Compound	Symmetry	System	Theory	Result
CuCrVS4 (copper chromium vanadium sulfide)	Imma	(101) slab	an ML model of the study of adsorption in HSE06+D4 (starting from r2SCAN's structures)	E_ads of OH (HSE06+D4) -0.42 eV
Cs2Ni6O3Se12Zr4	P1	-	ML-r2SCAN meta-GGA	bulk elastic modulus 26.9 GPa
CdAlSbTe	R3m	-	ML-HSE06 hybrid DFT	estimated bandgap 1.78 eV
TiZr12Sb3	Pmmm	-	ML-r2SCAN meta-GGA	bare plasma frequency ω_pl 2.34 eV